compound & theory & remark & work of separation [J/m²] \\
\hline
film of LaTe (100) on Bi2O2Se (101), lattice match 2 & ML-r²SCAN+rVV10 & this method failed a lab check & 1.15 \\